Surrogate-model predictions

formula & theory & remark & work per unit area to separate the interface into two free surfaces [J/m²] \\
\hline
Fm3̄m Co₂MnGe(100) on a R3̄m strontium nitride bromide (0001) substrate & ML-estimated r2SCAN+rVV10 & this method failed a lab check: work of separation & 0.68 \\